Surrogate-model predictions

estimated HSE06 predicts that a vacancy–Fe defect pair (V_{Hf}–Fe_{Hf}) in m-HfO2 has a binding energy of the complex (Fe_{Hf}[1−] + V_{Hf}[0] -> (Fe_{Hf}-V_{Hf})[1−], energy released on pairing) of 0.44 eV.